Machine-learning estimates, not calculations

## monoclinic zirconium dioxide, indium-hafnium pair ($\mathrm{In_{Zr}}$–$\mathrm{Hf_{Zr}}$)
ML-predicted HSE06 results
pairing energy for $\mathrm{Hf_{Zr}}^{×}$ + $\mathrm{In_{Zr}}$′ ⇌ ($\mathrm{Hf_{Zr}}$–$\mathrm{In_{Zr}}$)′ (positive if bound): 0.01 eV